Estimates, from a fitted model

ML-estimated Young's modulus [gigapascals]
holmium nickel oxide Ho1.99Ni0.01O3 | 178
P2Au | 108
HfP2O7 | 138
erbium tungsten nitride ErWN2 | 352
Sr3CaSi4O12 | 122
InNi5 intermetallic | 178
rhodium manganese cobalt nitride Rh0.25Mn2.75CoN0.74 | 220
yttrium gadolinium rhodium carbide Y0.25Gd0.75Rh3C0.444 | 191